Learned estimates of DFT results (not calculations)

HfRh₁₂ (Fm3̄m, No. 225), V_Hf⁰ defect, Hf-rich conditions
functional: ML-r2SCAN
E_form: 5.25 eV

Na₂CaUS₄ (I4̄m2, No. 119), V_Na⁰ defect, Na-rich conditions
functional: ML-r2SCAN
E_form: 2.44 eV

In₃SbS₇ (P1̄, No. 2), V_In⁰ defect, In-rich conditions
functional: ML-r2SCAN
E_form: 3.61 eV

ZrMn₆Co₂Mo₃O₁₆ (P4̄m2, No. 115), V_Mn⁰ defect, Mn-rich conditions
functional: ML-r2SCAN+U
E_form: 2.16 eV

La₂GdO₃ (Immm, No. 71), V_La⁰ defect, La-rich conditions
functional: ML-r2SCAN
E_form: 1.28 eV

Sr(OCN)₂ (C2/c, No. 15), V_Sr⁰ defect, Sr-rich conditions
functional: ML-r2SCAN
E_form: 10.76 eV

Ti₅Ru₆Bi₂ (I4/mmm, No. 139), V_Ru⁰ defect, Ru-rich conditions
functional: ML-r2SCAN
E_form: 1.39 eV

Tl2MoSe4 (I-42m), neutral Se vacancy, Se-rich
functional: ML-r2SCAN
E_form: 2.32 eV

TePt₄ (Pnnm, No. 58), V_Te⁰ defect, Te-rich conditions
functional: ML-r2SCAN
E_form: 1.59 eV

TmNiP (P63/mmc), neutral P vacancy, P-rich
functional: ML-r2SCAN
E_form: 4.71 eV

lanthanum lutetium oxide (R3̄, No. 148), V_La⁰ defect, La-rich conditions
functional: ML-r2SCAN
E_form: 12.43 eV

AcSF (Cm, No. 8), V_F⁰ defect, F-rich conditions
functional: ML-r2SCAN
E_form: 6.71 eV

SnVO3 (R-3), neutral O vacancy, O-rich
functional: ML-r2SCAN+U
E_form: 4.48 eV

Ba₃MgTi₄O₁₂ (I4mm, No. 107), V_O⁰ defect, O-rich conditions
functional: ML-r2SCAN
E_form: 5.18 eV

ZnGe₃S₄ (P4̄m2, No. 115), V_S⁰ defect, S-rich conditions
functional: ML-r2SCAN
E_form: 2.37 eV

iridium(IV) selenide (P4₂/mnm, No. 136), V_Se⁰ defect, Se-rich conditions
functional: ML-r2SCAN
E_form: 2.28 eV

Ge(SeO₄)₂ (C2/c, No. 15), V_O⁰ defect, O-rich conditions
functional: ML-r2SCAN+rVV10
E_form: 0.91 eV

RbGaTe2 (P3), neutral Rb vacancy, Rb-rich
functional: ML-r2SCAN+rVV10
E_form: 3.24 eV

K₂MgHfS₄ (P2/m, No. 10), V_S⁰ defect, S-rich conditions
functional: ML-r2SCAN+rVV10
E_form: 4.35 eV

Nd2Hf6Zr2Co3Sn9 (P-42m), neutral Nd vacancy, Nd-rich
functional: ML-r2SCAN
E_form: 3.49 eV

Sr2GaS3 (P-3m1), neutral S vacancy, S-rich
functional: ML-r2SCAN+U
E_form: 3.29 eV

Cu₂BaBi₂S₅ (I4̄2d, No. 122), V_Cu⁰ defect, Cu-rich conditions
functional: ML-r2SCAN+rVV10
E_form: 0.34 eV

Fr₂Ba₂Te₃SeO₁₁ (Cmc2₁, No. 36), V_Te⁰ defect, Te-rich conditions
functional: ML-r2SCAN
E_form: 4.62 eV

Co3AlSi3 (Ia-3d), neutral Al vacancy, Al-rich
functional: ML-r2SCAN
E_form: 1.95 eV

Rb₂W₃O₉(SeO₃) (P31c, No. 159), V_Rb⁰ defect, Rb-rich conditions
functional: ML-r2SCAN
E_form: 5.68 eV

Ba₇Cr₂Re₁₄P₁₆Se (I4/mmm, No. 139), V_Ba⁰ defect, Ba-rich conditions
functional: ML-r2SCAN
E_form: 3.47 eV

Mn₄ZnFe (P1̄, No. 2), V_Fe⁰ defect, Fe-rich conditions
functional: ML-r2SCAN
E_form: 1.38 eV

Ca₂NiSi (Amm2, No. 38), V_Ni⁰ defect, Ni-rich conditions
functional: ML-r2SCAN
E_form: 0.83 eV

PbBe₂(PO₄)₂ (P2₁/c, No. 14), V_P⁰ defect, P-rich conditions
functional: ML-r2SCAN
E_form: 12.46 eV

DyZnSi (Pnma), neutral Dy vacancy, Dy-rich
functional: ML-r2SCAN
E_form: 3.43 eV

EuIrAgH₆ (P6₃, No. 173), V_Ag⁰ defect, Ag-rich conditions
functional: ML-r2SCAN
E_form: 0.11 eV

Y2Zn4SiO4S5 (Amm2), neutral O vacancy, O-rich
functional: ML-r2SCAN
E_form: 5.74 eV